Machine-learning estimates, not calculations

cuprite (Cu$_{2}$O), complex formed by a nitrogen substitutional on oxygen and a tungsten substitutional on copper (NO–WCu) / ML-HSE06 / binding energy (positive if they attract) (N_O(-1) + W_Cu(+1) → N_O–W_Cu(0)) 1.11 eV
wurtzite GaN, complex formed by a carbon substitutional on gallium and a lanthanum substitutional on gallium (CGa–LaGa) / estimated HSE06 / binding energy (positive if they attract) (between neutral defects) 1.04 eV